Properties predicted by machine learning for known or invented materials (not simulated directly):

With ML-HSE06 with spin–orbit coupling, we obtain for the junction between In0.3125Ga0.6875As0.3125Sb0.6875 and AlAs, strained to GaSb (001) (remark: this method failed a lab check) an electron barrier from the first layer into the second of 0.26 eV.
Calculations on the junction between Ga0.75In0.25Sb and CdSe, strained to InP0.6875Sb0.3125 (001) with ML-HSE06 with spin–orbit coupling (remark: this method failed a lab check) yield an electron barrier from the first layer into the second of -0.55 eV.
Calculations on the junction between Ga0.5In0.5As and Al0.9375In0.0625As, strained to GaAs (110) with ML-HSE06 with spin–orbit coupling (remark: this method failed a lab check) yield an electron barrier from the first layer into the second of 0.40 eV.
Calculations on the junction between MgTe0.6875S0.3125 and InAs, strained to GaAs0.1875Sb0.8125 (001) with ML-HSE06 with spin–orbit coupling (remark: this method failed a lab check) yield an electron barrier from the first layer into the second of -1.56 eV.